Estimates for ideal, clean interfaces

Ti-terminated Ti2GaC(0001) covered by Ir(111)
functional: estimated r2SCAN+rVV10
remark: this method has passed no lab check, and failed one on pairs that react
work of separation: 6.16 J/m²

P6_3mc Ru7B3(0001)/I4_1/amd YVO4(100) interface
functional: estimated r2SCAN+rVV10
remark: this method failed a lab check: work of separation
work of separation: 1.39 J/m²

P6_3/mcm Ta5N6(0001)/Pm-3m VIr3(100) interface
functional: estimated r2SCAN+rVV10
work of separation: 3.42 J/m²

R-3m PtCoO2(0001)/Fd-3m Si(111) interface
functional: estimated r2SCAN+rVV10
remark: this method failed a lab check: work of separation
work of separation: 5.24 J/m²

Fm-3m TbTe(100)/Fm-3m Rh(111) interface
functional: estimated r2SCAN+rVV10
work of separation: 2.74 J/m²

P6_3/mmc Tl(0001)/Pm-3m ThRh3(111) interface
functional: estimated r2SCAN+rVV10
work of separation: 2.23 J/m²

MgAl2O4(001) covered by Ca(001)
functional: estimated r2SCAN+rVV10
remark: this method failed a lab check: a work of adhesion's change between two substrates
work of separation: 0.6 J/m²

C2/m Ni3Sn4(001)/P2_1/m HfS3(001) interface
functional: estimated r2SCAN+rVV10
remark: this method failed a lab check: work of separation
work of separation: 0.69 J/m²

Pm-3m ErMg(110)/Fd-3m C(111) interface
functional: estimated r2SCAN+rVV10
remark: this method failed a lab check: work of separation
work of separation: 4.16 J/m²

P6/mmm YSi2(10-10)/Fm-3m NaBr(110) interface
functional: estimated r2SCAN+rVV10
remark: this method failed a lab check: work of separation
work of separation: 0.36 J/m²

NiSi(011) covered by Mg(0001)
functional: estimated r2SCAN+rVV10
remark: this method has passed no lab check, and failed one on pairs that react
work of separation: 2.24 J/m²

Pnma SrNbO3(010)/P2_1/c ZnAs2(100) interface
functional: estimated r2SCAN+rVV10
remark: this method failed a lab check: work of separation
work of separation: 1.11 J/m²

Pm-3m BaZrO3(110)/I-42m Cu2HgSiTe4(001) interface
functional: estimated r2SCAN+rVV10
work of separation: 0.71 J/m²

I-43m Li3NbO4(100) on P-4m2 InGaAs2(001) [zincblende (100)]
functional: estimated r2SCAN+rVV10
work of separation: 0.67 J/m²

Fm-3m VH2(110)/R-3c Zr3O(10-11) interface
functional: estimated r2SCAN+rVV10
work of separation: 2.73 J/m²

Im-3m Cs(110)/P2/c Lu2WO6(001) interface
functional: estimated r2SCAN+rVV10
remark: this method failed a lab check: work of separation
work of separation: 0.92 J/m²